Machine-learning estimates, not calculations

When a nearest-neighbor Li_i–V_Hf pair in HfO2 in Pca2_1, #29 is calculated with estimated HSE06 hybrid DFT, the E_bind (neutral pair from neutral constituents, isolated defects minus complex) is 6.03 eV.